Crystal & Symmetry & System & Method & Remark & Result \\
\hline
Nb$_2$V$_2$SnBiSe$_5$ & P-62m, No. 189 & - & ML-r²SCAN+rVV10 & - & formation energy -0.76 eV atom⁻¹ \\
Ni$_3$P$_2$ (001) & I4/mmm, No. 139 & - & ML-r²SCAN & - & r²SCAN adsorption energy of OOH 3.51 eV \\
Ba$_2$Ga$_2$Se$_5$ & Cmc2$_1$, No. 36 & - & ML-r²SCAN and r²SCAN+rVV10 & - & total (electronic + ionic) dielectric constant 11.8 \\
Cu$_6$TaVO$_8$ & P-4m2, No. 115 & - & ML-r²SCAN & - & total (electronic + ionic) dielectric constant 10.6 \\
bilayer VI3 & - & - & ML-r²SCAN+rVV10 & this method failed a lab check & work of separation 0.212 J/m^2 \\
orthorhombic BaCaInIr3 & Fmmm & - & ML-HSE & - & estimated E$_{gap}$ 0.00 eV \\
In$_{0.0625}$Ga$_{0.9375}$As$_{0.6875}$Sb$_{0.3125}$/AlAs$_{0.625}$P$_{0.375}$ heterostructure, coherently strained to (001)-oriented In$_{0.75}$Ga$_{0.25}$Sb & - & - & ML-HSE06 + spin-orbit coupling & this method failed a lab check & CBM of the second layer relative to the first layer 0.38 eV \\
In(110) on BaGeO$_3$(001) & - & - & ML-r²SCAN+rVV10 with HSE06 band edges & this method failed a lab check & electron injection barrier 1.16 eV \\
BiSb$_3$Te$_6$ & R-3m, No. 166 & bismuth vacancy & ML-HSE & further charges may be stable & acceptor ionization energy (−/0) 0.00 eV \\
K2Be2Si3O9 & P21/c & - & ML-HSE & - & estimated E$_{gap}$ 6.82 eV \\
Rh$_2$P/Si(110) interface, with P segregated at the interface & - & - & ML-r²SCAN with HSE06 band edges & this method failed a lab check & electron injection barrier 0.41 eV \\
HfW2O8 & P213 & V on Hf's site & ML-r²SCAN with HSE06 band edges & further charges may be stable & trap level E$_t$ − E$_v$ (0/+) 2.27 eV \\
Y15Ni6Ge6Sb8 & Cmce & - & ML-r²SCAN & - & mean linear CTE at 300 K 11.5 ppm/°C \\
Se14H16Y10O8S2 & P-1 & - & ML-r²SCAN+rVV10 & - & hole mass 1.66 m₀ \\
C$_4$H$_4$O$_4$Pb & P2$_1$/c, No. 14 & - & ML-HSE & - & estimated E$_{gap}$ 4.89 eV \\
ZnS0.125Te0.875/HgS0.625Se0.375 on Zn0.375Cd0.625S(001) & - & - & ML-HSE06 + spin-orbit coupling & this method failed a lab check & CBM of the second layer relative to the first layer -1.58 eV \\